Values estimated by a neural network for known or invented materials

Sc4AlHfN4 (P63/mmc), neutral N vacancy, N-rich
functional: ML-r2SCAN+rVV10
formation enthalpy: 4.73 eV

Dy2Hf5InI2N9 (P-1), neutral N vacancy, N-rich
functional: ML-DFT-r2SCAN
formation enthalpy: 3.17 eV

LaY2InO (P4/mmm), neutral oxygen vacancy defect (Vac_O), O-rich regime
functional: ML-DFT-r2SCAN
formation enthalpy: 6.62 eV

Ru2FeGa (Fm-3m), neutral ruthenium vacancy defect (Vac_Ru), Ru-rich regime
functional: ML-DFT-r2SCAN
formation enthalpy: 1.36 eV

LiMg2SbS (P63/mmc), neutral S vacancy, S-rich
functional: ML-r2SCAN+rVV10
formation enthalpy: 4.80 eV

Ba2LaNbO6 (C2/m), neutral niobium vacancy defect (Vac_Nb), Nb-rich regime
functional: ML-DFT-r2SCAN
formation enthalpy: 15.83 eV

La3Cu2Sn7 (Pmm2), neutral tin vacancy defect (Vac_Sn), Sn-rich regime
functional: ML-DFT-r2SCAN
formation enthalpy: 0.61 eV

Pd5As3 (P4/ncc), neutral Pd vacancy, Pd-rich
functional: ML-DFT-r2SCAN
formation enthalpy: 0.63 eV